CsPrS2 (P63/mmc) / ML-r2SCAN+rVV10 (remark: 4f levels left out) / predicted ∂Eg/∂(ln V) 1.60 eV
NH4Ni(HCO2)F2 (C2/c, monoclinic) / ML-r2SCAN+U+rVV10 / predicted ∂Eg/∂(ln V) 0.21 eV
YMgCrTe4 (Imma) / ML-r2SCAN / predicted ∂Eg/∂(ln V) -0.10 eV
CaVO3Cl (Pn-3m, cubic) / ML-r2SCAN / predicted ∂Eg/∂(ln V) -0.59 eV
NH4Ni(HCO2)Cl2 (C2/c, monoclinic) / ML-r2SCAN+U+rVV10 / predicted ∂Eg/∂(ln V) 0.40 eV
V3AsO9 (Cc) / ML-r2SCAN / predicted ∂Eg/∂(ln V) 1.13 eV
Ta2V4Ge2Te4O21 (Cm) / ML-r2SCAN / predicted ∂Eg/∂(ln V) 1.31 eV
Ra2B2O5 (P-1, triclinic) / ML-r2SCAN / predicted ∂Eg/∂(ln V) -4.31 eV
Rb3Sb(O2)4 (I-42m, tetragonal) / ML-r2SCAN / predicted ∂Eg/∂(ln V) -2.54 eV
InCuAl2S4 (I-42m, tetragonal) / ML-r2SCAN / predicted ∂Eg/∂(ln V) -2.82 eV
BaTi2RhO6 (Cm, monoclinic) / ML-r2SCAN / predicted ∂Eg/∂(ln V) 0.93 eV
Cs3Co2F7 (C2) / ML-r2SCAN+U / predicted ∂Eg/∂(ln V) 0.89 eV
CH7F5N4Cu (Cmc21) / ML-r2SCAN+rVV10 / predicted ∂Eg/∂(ln V) 1.01 eV
Bi4PtO7 (C2/m, monoclinic) / ML-r2SCAN / predicted ∂Eg/∂(ln V) 0.45 eV
GeSO3 (C2/m) / ML-r2SCAN+rVV10 / predicted ∂Eg/∂(ln V) 0.71 eV
Ba2Te2S6 (P21/c, monoclinic) / ML-r2SCAN+rVV10 / predicted ∂Eg/∂(ln V) 2.50 eV
K2Sn2O3 (R-3m, rhombohedral) / ML-r2SCAN / predicted ∂Eg/∂(ln V) 3.29 eV
O22H17N (C2, monoclinic) / ML-r2SCAN+rVV10 / predicted ∂Eg/∂(ln V) 0.02 eV
Mn4SeI6 (R-3, rhombohedral) / ML-r2SCAN+rVV10 / predicted ∂Eg/∂(ln V) 1.69 eV
Rb2SnH6 (Fm-3m) / ML-r2SCAN / predicted ∂Eg/∂(ln V) -0.32 eV
Ca2InRh3O8 (P-1, triclinic) / ML-r2SCAN / predicted ∂Eg/∂(ln V) -2.06 eV
MgZn3H8O8 (P-3m1) / ML-r2SCAN+rVV10 / predicted ∂Eg/∂(ln V) -1.55 eV
C5H7BrHfO4PPb (P21/c, monoclinic) / ML-r2SCAN+rVV10 / predicted ∂Eg/∂(ln V) 0.93 eV
vanadium(V) bromide (VBr5) (P-1, triclinic) / ML-r2SCAN+rVV10 / predicted ∂Eg/∂(ln V) 1.04 eV
In3GeBiS7 (P-3m1) / ML-r2SCAN+rVV10 / predicted ∂Eg/∂(ln V) 2.36 eV
YAlO2S (P4mm, tetragonal) / ML-r2SCAN / predicted ∂Eg/∂(ln V) -5.84 eV
Sr14GaNi7N15 (P-1) / ML-r2SCAN / predicted ∂Eg/∂(ln V) 0.47 eV
SbMnIn2O6 (P21/m) / ML-r2SCAN+rVV10 / predicted ∂Eg/∂(ln V) -1.23 eV
CrOF4 (P21/c, monoclinic) / ML-r2SCAN+rVV10 / predicted ∂Eg/∂(ln V) 0.37 eV
lanthanum oxyiodide (LaOI) (P4/nmm, tetragonal) / ML-r2SCAN+rVV10 / predicted ∂Eg/∂(ln V) 2.27 eV
BaCa2RhO6 (P21/c) / ML-r2SCAN / predicted ∂Eg/∂(ln V) 0.24 eV